Estimates, from a fitted model

For each compound: ML-estimated band gap [eV]; ML-estimated melting point [K]; ML-estimated thermal conductivity [W/m·K]; ML-estimated bulk modulus B [GPa]; ML-estimated volume per atom [Å³]
BeSe0.96Te0.04 = 3.72 2071 39 90 17.40
BaCu2Se4Zn = 1.31 1139 0.9 50 23.5
orthorhombic N2NbOTm (Imma) = 1.92 2090 3.8 200 11.99
Cs4Si3Se14 = 2.18 837 0.69 12 33.2
BrO4Sb3 = 2.90 899 1.5 29 19.15
Zn0.85Mg0.15MoO4 = 3.77 1330 2.2 76 14.27
SrY2As2O7 = 3.87 1442 1.8 78 14.89
CoSe0.08S0.92O4 = 3.99 1075 2.9 72 11.55
CsNbS7Se2 = 1.77 805 0.9 16 26.4
ZnGa2GeS6 = 3.16 1248 2.1 45 21.5
Na1.95Li0.05Be4B4O11 = 7.01 1260 3.5 58 9.75
SiBi0.8As0.2 = 0.59 828 5.2 44 26.0
Cu0.5Ge0.9Si0.1Pb1.75S4 = 1.60 1043 0.57 39 23.5
KSnAgTe3 = 0.77 814 0.41 20 33.2
CaLa2S3.6Se0.4 = 2.71 1857 1.4 68 24.1
BeCaGa2O5 = 5.17 1732 4.0 150 10.48